orthorhombic GaAl2BO6(110) surface [Pna2_1, orthorhombic] by ML-DFT (r2SCAN) → ionization potential 7.05 eV
tetragonal SnGeO4 [I4_1md, tetragonal], Sb substitutional on Ge (Sb_Ge) by ML-hybrid DFT (HSE06) (remark: further charges may be stable) → transition level above valence band (+1/0) 3.06 eV
triclinic Ba4Ca4MnTe6Se3 [P1, triclinic] by ML-r2SCAN+rVV10 → shear modulus 21.0 GPa
Si(110) with a NiZn overlayer, with interfacial Ba by ML-r2SCAN with HSE06 band edges (remark: this method failed a lab check) → electron barrier 0.41 eV